Neural-network predictions for known or invented materials

[ML-r2SCAN+rVV10] MnZnNiSnS₄ (P1, No. 1): formation energy from the elements = -0.67 eV/atom